ML estimates for materials that may not exist (not first-principles results):

The (10-10) face of As7Co12Sc2 (space group P-3) was studied in ML-DFT (r2SCAN), where its vacuum work function equals 4.37 eV.